Predictions of a model fitted to DFT for materials that may not exist

(3 3 1) cubic C2OsCo surface in Fm-3m, #225 / ML-DFT-r2SCAN / vacuum work function: 5.00 eV